Estimated by a model fitted to DFT

| Compound | Theory | Remark | Interfacial work of separation [J/m^2] |
|---|---|---|---|
| P6/mmm HfB2(10-11) on Fm-3m Ni(111) | surrogate r²SCAN+rVV10 | - | 4.38 |
| Er(0001) (P6_3/mmc)/TiRu(111) (Pm-3m) stack | surrogate r²SCAN+rVV10 | - | 3.96 |
| LaZn5(0001) (P6/mmm)/Sb2Te2Se(0001) (R-3m) stack | surrogate r²SCAN+rVV10 | this method failed a lab check: work of separation | 1.11 |
| Cr5B3(101) (I4/mcm)/Tm(0001) (P6_3/mmc) stack | surrogate r²SCAN+rVV10 | - | 4.26 |
| Ta2AlC(0001) (P6_3/mmc)/Co2AlSi2(11-20) (P-3m1) stack | surrogate r²SCAN+rVV10 | - | 4.64 |
| Mn2Au(001) (I4/mmm)/Ba3SnO(100) (Pm-3m) stack | surrogate r²SCAN+rVV10 | - | 1.62 |
| Cmcm Gd3NbO7(010) on Fd-3m C(100) | surrogate r²SCAN+rVV10 | - | 2.59 |
| Bi2Ru2O7(100) (Fd-3m)/Ag(111) (Fm-3m) stack | surrogate r²SCAN+rVV10 | - | 1.14 |
| Os(10-11) (P6_3/mmc)/Hf5Al3N(10-10) (P6_3/mcm) stack | surrogate r²SCAN+rVV10 | - | 5.3 |
| TaC(100) (Fm-3m)/Ni3S2(10-11) (R32) stack | surrogate r²SCAN+rVV10 | - | 1.53 |
| PtSn2(110) (Fm-3m)/LaLuO3(100) (Pnma) stack | surrogate r²SCAN+rVV10 | this method failed a lab check: work of separation | 0.92 |
| Ru7B3(11-20) (P6_3mc)/Pt5Se4(001) (P2_1/c) stack | surrogate r²SCAN+rVV10 | - | 2.64 |
| Cr3C(011) (Pnma)/HfB12(100) (Fm-3m) stack | surrogate r²SCAN+rVV10 | - | 5.16 |
| Pt3Si(10-1) (C2/m)/Ti3AlN(110) (Pm-3m) stack | surrogate r²SCAN+rVV10 | - | 5.15 |
| I41md NbAs(001) on P42/mcm AgTaF6(001) | surrogate r²SCAN+rVV10 | this method failed a lab check: work of separation | 1.58 |
| Pm-3m HfIr3(100) on Fm-3m NaCl(100) | surrogate r²SCAN+rVV10 | this method failed a lab check: work of separation | 0.99 |
| LuS(100) (Fm-3m)/Mg2Sn(110) (Fm-3m) stack | surrogate r²SCAN+rVV10 | this method failed a lab check: work of separation | 0.89 |
| Pt(111)/B-terminated YB2(0001) (aluminium diboride type) interface | surrogate r²SCAN+rVV10 | this method has passed no lab check, and failed one on pairs that react | 5 |
| P42/m PdS(001) on P42/mnm NiF2(100) | surrogate r²SCAN+rVV10 | - | 0.48 |
| WC(10-11) (P-6m2)/Y4C5(010) (Pbam) stack | surrogate r²SCAN+rVV10 | - | 4.59 |
| HfIr3(100) (Pm-3m)/V3B2(201) (P4/mbm) stack | surrogate r²SCAN+rVV10 | - | 5.99 |
| P63/mmc Tc(0001) on P63/mmc Pr(0001) | surrogate r²SCAN+rVV10 | - | 3.31 |
| Ti3AlC(100) (Pm-3m)/LiZnP(110) (F-43m) stack | surrogate r²SCAN+rVV10 | this method failed a lab check: work of separation | 1.85 |
| Al(001)/HfSi(210) (FeB type) interface | surrogate r²SCAN+rVV10 | this method has passed no lab check, and failed one on pairs that react | 2.33 |